Machine-learning estimates, not calculations

Formula	Functional	Remark	Work of separation [J/m²]
P21/c La2Si2O7(011) on I4/mmm BaO2(001)	surrogate r²SCAN+rVV10	-	0.74
cubic strontium titanate (110)/rhombohedral NaInSe2(10-14)	surrogate r²SCAN+rVV10	-	0.64
I4/mmm Gd2BiO2(103) on R-3m Ca2AsI(0001)	surrogate r²SCAN+rVV10	this method failed a lab check: work of separation	0.33
fcc rhodium(100)/delafossite PtCoO2(11-20)	surrogate r²SCAN+rVV10	-	3.1
orthorhombic copper germanium telluride (010)/B2 HoRh(110)	surrogate r²SCAN+rVV10	-	1.81
anti-PbCl2-type cesium sulfide (001)/PbFCl-type calcium hydride bromide (001)	surrogate r²SCAN+rVV10	-	0.19
hexagonal niobium gallium carbide (0001)/cubic scandium monosulfide (100)	surrogate r²SCAN+rVV10	-	2.51
hexagonal ruthenium(10-11)/antifluorite diiridium phosphide (110)	surrogate r²SCAN+rVV10	-	4.81
orthorhombic SrSn(001)/cubic MgAu(100)	surrogate r²SCAN+rVV10	-	1.71
C2 Ni5Ge3(100) on Fd-3m HfMo2(111)	surrogate r²SCAN+rVV10	-	4.79
cubic Ba3SnO(110)/hexagonal zinc(10-10)	surrogate r²SCAN+rVV10	-	1.03
monoclinic Pt3Si(10-1)/tetragonal zinc fluoride (100)	surrogate r²SCAN+rVV10	this method failed a lab check: work of separation	0.65